Estimated by a model fitted to DFT

Task: estimate the ML-r2SCAN+rVV10 result for the trigonal ZrS2(0001)/rhombohedral GeSb2Te4(0001) interface.
Answer: work of separation 0.27 J/m^2

Task: estimate the ML-r2SCAN+rVV10 result for Fm-3m YSe(100) on R3m MoS2(0001) (remark: this method failed a lab check: work of separation).
Answer: work of separation 0.9 J/m^2

Q: What does ML-r2SCAN+rVV10 give for P6222 TaGe2(10-11) on Fm-3m K2Se(111) (remark: this method failed a lab check: work of separation)?
A: The work of separation is 0.5 J/m^2.

Task: estimate the ML-r2SCAN+rVV10 result for the hexagonal Cr2AlC(10-10)/tetragonal GeO2(100) interface (remark: this method failed a lab check: work of separation).
Answer: work of separation 1.64 J/m^2

Q: What does ML-r2SCAN+rVV10 give for the hexagonal Zr5Ge3(10-10)/Cu3Au-type VIr3(100) interface?
A: The work of separation is 5.24 J/m^2.

Q: What does ML-r2SCAN+rVV10 give for C-terminated Ti3AlC(111) (antiperovskite structure) covered by Ce(001) (remark: this method has passed no lab check, and failed one on pairs that react)?
A: The work of separation is 3.44 J/m^2.

Q: What does ML-r2SCAN+rVV10 give for the hexagonal La(0001)/trigonal Nd2O2Se(01-11) interface (remark: this method failed a lab check: work of separation)?
A: The work of separation is 1.32 J/m^2.

Task: estimate the ML-r2SCAN+rVV10 result for Im-3m Fe(111) on Fd-3m PrMg2(111).
Answer: work of separation 3.08 J/m^2

Q: What does ML-r2SCAN+rVV10 give for R-3m RbLuO2(10-14) on Fm-3m CeO2(111)?
A: The work of separation is 0.97 J/m^2.

Q: What does ML-r2SCAN+rVV10 give for P-3m1 HfSe2(0001) on Pmc21 InGaN2(010) [wurtzite (10-10)]?
A: The work of separation is 0.53 J/m^2.

Q: What does ML-r2SCAN+rVV10 give for the monoclinic Ir4Si5(001)/trigonal ZrTe2(0001) interface?
A: The work of separation is 0.88 J/m^2.

Q: What does ML-r2SCAN+rVV10 give for the hexagonal Ti2GaC(0001)/orthorhombic FeP2(001) interface (remark: this method failed a lab check: work of separation)?
A: The work of separation is 4.37 J/m^2.

Task: estimate the ML-r2SCAN+rVV10 result for the tetragonal Nb5Se4(110)/monoclinic Te2O5(001) interface (remark: this method failed a lab check: work of separation).
Answer: work of separation 1.05 J/m^2

Task: estimate the ML-r2SCAN+rVV10 result for the A15 Nb3Au(100)/hexagonal MoP(10-10) interface.
Answer: work of separation 3.62 J/m^2

Task: estimate the ML-r2SCAN+rVV10 result for I41md NbAs(103) on Pnma TlF3(101) (remark: this method failed a lab check: work of separation).
Answer: work of separation 2.29 J/m^2

Task: estimate the ML-r2SCAN+rVV10 result for the tetragonal Mo3B2(110)/cubic GaSb(110) interface (remark: this method failed a lab check: work of separation).
Answer: work of separation 2.69 J/m^2

Task: estimate the ML-r2SCAN+rVV10 result for P-3m1 La2O2S(0001) on F-43m GaAs(111)A.
Answer: work of separation 1.2 J/m^2

Q: What does ML-r2SCAN+rVV10 give for P63/mmc La(0001) on Fm-3m LaH2(110)?
A: The work of separation is 1.52 J/m^2.

Task: estimate the ML-r2SCAN+rVV10 result for the orthorhombic Ta5B6(010)/rhombohedral BaSnF6(10-10) interface (remark: this method failed a lab check: work of separation).
Answer: work of separation 0.89 J/m^2

Task: estimate the ML-r2SCAN+rVV10 result for Mo(110) on B-ended MgB2(10−14) (aluminium diboride structure) (remark: this method has passed no lab check, and failed one on pairs that react).
Answer: work of separation 3.44 J/m^2

Task: estimate the ML-r2SCAN+rVV10 result for the orthorhombic ScGe(010)/rhombohedral InGaZnO4(11-20) interface (remark: this method failed a lab check: work of separation).
Answer: work of separation 2.1 J/m^2

Q: What does ML-r2SCAN+rVV10 give for Fm-3m Cu(110) on Pnma SrCaGe(100) (remark: this method failed a lab check: work of separation)?
A: The work of separation is 1.68 J/m^2.

Q: What does ML-r2SCAN+rVV10 give for the tetragonal CuAlS2(110)/monoclinic InTaO4(110) interface?
A: The work of separation is 1.46 J/m^2.

Q: What does ML-r2SCAN+rVV10 give for Sn(100) on C(0001) (graphite structure) (remark: this method failed its lab check)?
A: The work of separation is 0.31 J/m^2.

Task: estimate the ML-r2SCAN+rVV10 result for the cubic MgAg(110)/face-centered cubic Th(100) interface.
Answer: work of separation 1.9 J/m^2

Q: What does ML-r2SCAN+rVV10 give for the β-Co(100)/cubic MgSe(100) interface (remark: this method failed a lab check: work of separation)?
A: The work of separation is 1.28 J/m^2.

Task: estimate the ML-r2SCAN+rVV10 result for MoO3(100) (molybdite structure) covered by Cu3Au(111) (remark: this method failed a lab check: a work of adhesion's change between two substrates).
Answer: work of separation 0.83 J/m^2

Task: estimate the ML-r2SCAN+rVV10 result for the cubic FeSi(100)/cubic PbTe(110) interface.
Answer: work of separation 1.56 J/m^2

Q: What does ML-r2SCAN+rVV10 give for the cubic Rb2O(110)/orthorhombic CaZrO3(100) interface?
A: The work of separation is 1.12 J/m^2.

Task: estimate the ML-r2SCAN+rVV10 result for the face-centered cubic Pb(110)/orthorhombic SrZrO3(001) interface (remark: this method failed a lab check: work of separation).
Answer: work of separation 0.52 J/m^2